ML estimates for materials that may not exist.

Compound  Theory  Remark  Static dielectric constant
a-Te-S-Ge (17 at.% S and 3 at.% Ge, balance Te)  ML-r2SCAN  a learned potential made the glass  33.5
amorphous zinc germanium tantalum oxide (Ge/(Zn+Ge+Ta) = 0.36, Ta/(Zn+Ge+Ta) = 0.06)  ML-r2SCAN  a learned potential made the glass  11.6
amorphous Ni58Hf42 oxide  ML-r2SCAN  a learned potential made the glass  16.6
amorphous zirconium lanthanum oxide (Zr0.86La0.14O1.93)  ML-r2SCAN  a learned potential made the glass  24.3
amorphous bismuth hafnium zirconium lanthanum oxide (Hf/(Bi+Hf+Zr+La) = 0.27, Zr/(Bi+Hf+Zr+La) = 0.24, La/(Bi+Hf+Zr+La) = 0.16)  ML-r2SCAN  a learned potential made the glass  23.7
amorphous zinc gallium aluminum indium oxide (Ga/(Zn+Ga+Al+In) = 0.24, Al/(Zn+Ga+Al+In) = 0.24, In/(Zn+Ga+Al+In) = 0.19)  ML-r2SCAN  a learned potential made the glass  11.9
amorphous tantalum titanium zirconium oxide (Ti/(Ta+Ti+Zr) = 0.2, Zr/(Ta+Ti+Zr) = 0.18)  ML-r2SCAN  a learned potential made the glass  21.2
amorphous zirconium strontium hafnium oxide (Sr/(Zr+Sr+Hf) = 0.27, Hf/(Zr+Sr+Hf) = 0.23)  ML-r2SCAN  a learned potential made the glass  18.8
a-SiZrON (27.4 at.% Si, 8.7 at.% Zr, 47.3 at.% O and 16.6 at.% N)  ML-r2SCAN  a learned potential made the glass  8.0
amorphous silicon boron magnesium aluminum oxide (B/(Si+B+Mg+Al) = 0.25, Mg/(Si+B+Mg+Al) = 0.1, Al/(Si+B+Mg+Al) = 0.09)  ML-r2SCAN  a learned potential made the glass  4.43
amorphous Si76Zn9Al9La6 oxide  ML-r2SCAN  a learned potential made the glass  5.54
amorphous indium germanium tungsten oxide (Ge/(In+Ge+W) = 0.22, W/(In+Ge+W) = 0.14)  ML-r2SCAN  a learned potential made the glass  14.3